tetragonal MgCd2ZnTe4 in #82, F_Te defect
functional: an ML model of the study of a defect (r2SCAN+rVV10, against HSE06's band edges)
remark: further charges may be stable
defect formation energy at mid-gap under the most favorable growth conditions: 2.02 eV

orthorhombic SrCuSbS3 in #55, Bi_Cu defect, growth conditions most conducive to defect formation
functional: ML-r2SCAN with HSE06 band edges
remark: further charges may be stable
formation energy (EF = Eg/2): 2.13 eV

tetragonal Sr2CaBN3 in #123, Si_Ca defect, growth conditions most conducive to defect formation
functional: ML-r2SCAN with HSE06 band edges
remark: further charges may be stable
formation energy (EF = Eg/2): 2.70 eV

tetragonal AuInGeS4 in #82, Vac_In defect, growth conditions most conducive to defect formation
functional: ML-r2SCAN with HSE06 band edges
remark: further charges may be stable
formation energy (EF = Eg/2): 1.74 eV